{"compound": "La", "space_group": "Fm-3m", "system": "dilute solid solution of tungsten", "method": "ML-r²SCAN", "heat of solution from its element [eV]": 1.91}
{"compound": "Ru", "space_group": "I-43m", "system": "dilute solid solution of zinc", "method": "ML-r²SCAN", "heat of solution from its element [eV]": 0.26}
{"compound": "Sb", "space_group": "R-3m", "system": "dilute Se solute", "method": "ML-r2SCAN+rVV10", "heat of solution from its element [eV]": -0.07}
{"compound": "fcc Pt", "system": "dilute solid solution of calcium", "method": "ML-r²SCAN", "heat of solution from its element [eV]": -2.30}
{"compound": "P", "space_group": "Cmce", "system": "dilute solid solution of niobium", "method": "ML-r2SCAN+rVV10", "heat of solution from its element [eV]": 0.20}
{"compound": "Al", "space_group": "Pm-3n", "system": "dilute solid solution of silver", "method": "ML-r²SCAN", "heat of solution from its element [eV]": 0.14}
{"compound": "Hf", "space_group": "Im-3m", "system": "dilute solid solution of gallium", "method": "ML-r²SCAN", "heat of solution from its element [eV]": -0.62}